These calculated values have been blurred a little, so none is exact

Crystal; Case; Functional; E_bind for (Lu_Hf-Sn_Hf) (q = -1) from Lu_Hf (q = -1) + Sn_Hf (q = 0) (energy cost of separating the pair) [eV]
monoclinic HfO2; lutetium–tin complex (Lu_Hf–Sn_Hf); approximate DFT-HSE06; 0.35